To the reader: each result here is what a machine-learned model estimates the named functional would give, not a calculation or measurement. Some random noise has been added.

Density functional theory with surrogate r2SCAN puts the interfacial work of separation (both surfaces relaxed, impurity retained by the one that binds it more strongly) for an overlayer of Ag(111) on tugarinovite-structured MoO2(010) with 1.9 atoms/nm² of F at the buried interface (remark: not checked against measurements) at 0.5 J/m^2.
The separation energy per unit area (after relaxation, impurity kept on the side that minimizes the energy) that surrogate r²SCAN+rVV10 assigns to a film of W(110) on Ta-terminated TaN(10-12) (tungsten carbide type) with H at an areal density of 3.5 nm^-2 at the interface (remark: this method has passed no lab check, and failed one on pairs that react) is 4.31 J/m^2.
At the surrogate r2SCAN level, the relaxed separation energy per unit area for Ag(111)/Co2Si-structured Ni2Si(210) with F impurities at 1.2e15 cm⁻² between film and substrate (remark: not checked against measurements) is about 0.3 J/m^2.
Applied to the Nb interstitial bound to a vacancy with two Zn on neighbouring lattice sites in diamond cubic silicon (remark: all defects neutral), surrogate HSE06 gives the interstitial trapping energy as 1.95 eV.
For reference, the surrogate HSE06 Eb (isolated defects minus complex) for neutral pair from neutral constituents for a N_Ge-S_Si pair in zinc-blende SiGe (chemically ordered alloy) is about 2.48 eV.
We consider an overlayer of Cr(110) on Ta-terminated TaN(0001) (tungsten carbide type) with H impurities at 8.7e14 cm⁻² at the buried interface (remark: this method has passed no lab check, and failed one on pairs that react), for which the surrogate r²SCAN+rVV10 impurity-modified work of separation is 3.6 J/m^2.
The surrogate r2SCAN number for the solute segregation energy (energy with the dopant at its preferred interface site less that with it in the semiconductor) of Bi on a host lattice site at an interface site in the La3In/SiGe(110) stack (remark: an idealized interface) is -1.27 eV.
For bixbyite-structured Sc2O3(110) covered first with F at an areal density of 8.8 nm^-2 and then with Sb(0001) (remark: not checked against measurements), the surrogate r2SCAN impurity-modified work of separation is 0.94 J/m^2.
Estimated dopant segregation energy (positive if the dopant prefers the semiconductor interior to every interface site) for substitutional C placed at the Ag (fcc)-on-Si(110) interface (remark: an idealized interface) (surrogate r2SCAN): -0.52 eV.
The surrogate HSE06 result for the binding energy (isolated defects minus complex) for neutral defects of a gold-for-tungsten substitution next to the silver interstitial in 2H-WS2 (P63/mmc, hexagonal) is about 1.5 eV.
Note on the Ag interstitial trapped by the dopant-decorated vacancy AlV in germanium (Ge) (remark: all defects neutral): interstitial-to-cluster binding energy with surrogate HSE06 is 3.1 eV.
This section concerns the complex formed when Cu at an interstitial site joins a single BeV defect in diamond-cubic Ge (Fd-3m) (remark: all defects neutral), whose stepwise interstitial binding energy in surrogate HSE06 is 3.26 eV.
Note that the surrogate HSE06 E_bind (positive if bound) for neutral defects for the Nb-Br pair (Nb_{i}–Br_{Ge}) in diamond-cubic germanium is about 2.21 eV.
